README: all listed values are machine-learned estimates of what the stated method would give and should not be cited as calculations or measurements. Some random noise has been added.

The interstitial-to-cluster binding energy obtained with ML-HSE06 hybrid DFT for one Fe atom in an interstitial position trapped by a complex of one vacancy and one S on adjoining lattice sites in Ge (remark: all defects neutral) is about 3.0 eV.
[ML-HSE06 hybrid DFT] The interstitial detachment energy (cost of moving the added interstitial far from the cluster, all species neutral) for an interstitial Ni atom bound to a complex of one vacancy and four Ga on adjoining lattice sites in diamond-cubic Ge (Fd-3m) is 2.4 eV.
For the binding energy (positive if they attract) (between neutral defects) for the complex formed by Ta in an interstitial position and a substitutional Cl atom (Ta_i–Cl_Si) in diamond cubic Si, the ML-HSE06 hybrid DFT value is 2.1 eV.
Going by ML-HSE06 hybrid DFT, the pairing energy (positive = bound) for neutral defects for Al on Ge's site next to interstitial Pd in diamond-cubic Ge (Fd-3m) should be 1.6 eV.
We consider Ta on Ge's site next to interstitial Na in diamond-cubic Ge (Fd-3m), for which the ML-HSE06 hybrid DFT pair binding energy for neutral defects (isolated defects minus complex) is 0.7 eV.
Checked the ML-HSE06 hybrid DFT complex binding energy for neutral pair from neutral constituents (positive means attraction) for Sb(Si)–Cu(i) in zinc-blende Si0.5Ge0.5 (F-43m, alloy in an ordered configuration) and got 0.4 eV.
The trapping energy (energy released when the neutral cluster binds one more neutral interstitial) for diamond-cubic Ge (Fd-3m) containing one B atom in an interstitial position attached to a cluster of one Zn substituted next to a vacancy, according to ML-HSE06 hybrid DFT, is 4.99 eV.
For a system consisting of a Li_Si-Zr_Si pair in diamond cubic Si, the ML-HSE06 hybrid DFT binding energy (energy released on pairing) for neutral pair from neutral constituents is 2.8 eV.
Checked the ML-HSE06 hybrid DFT interstitial trapping energy for the complex formed when the F_i defect joins the vacancy-dopant cluster SbV in diamond cubic silicon (Fd3̄m) (remark: all defects neutral) and got 2.3 eV.
The ML-HSE06 hybrid DFT data give the binding energy E_b (neutral pair from neutral constituents, energy released on pairing) for Bi on Si's site next to Sc on Si's site in zinc-blende SiGe (F-43m, an ordered alloy) as 1.2 eV.
